Estimated by a model fitted to DFT

| formula | theory | remark | result |
|---|---|---|---|
| KTaO3 (110) with a Rh (001) overlayer | ML-estimated r2SCAN+rVV10 | this method failed a lab check: a work of adhesion's change between two substrates | interfacial cleavage energy 1.32 J m-2 |
| film of cubic Ta3Al2C (100) on bcc Li (100) | ML-estimated r2SCAN+rVV10 | - | work of separation (WoS) 2.48 J m-2 |
| film of cubic PdCu3 (110) on tetragonal MgF2 (100) | ML-estimated r2SCAN+rVV10 | this method failed a lab check: work of separation | work of separation (WoS) 0.49 J m-2 |
| film of hexagonal Zr5Si3 (10-10) on orthorhombic SrHfO3 (001) | ML-estimated r2SCAN+rVV10 | this method failed a lab check: work of separation | work of separation (WoS) 2.32 J m-2 |
| film of orthorhombic Ca2Si (001) on tetragonal SrWO4 (112) | ML-estimated r2SCAN+rVV10 | - | work of separation (WoS) 1.17 J m-2 |
| Pm-3m BaMoO3(110) on Fd-3m TiW(111) [bcc (111)] | ML-estimated r2SCAN+rVV10 | - | work of separation (WoS) 3.3 J m-2 |
| film of cubic TiW (110) [bcc (110)] on chalcopyrite AgGaTe2 (101) | ML-estimated r2SCAN+rVV10 | this method failed a lab check: work of separation | work of separation (WoS) 2.27 J m-2 |
| film of cubic LaZn (111) on hexagonal Be (10-11) | ML-estimated r2SCAN+rVV10 | - | work of separation (WoS) 2.29 J m-2 |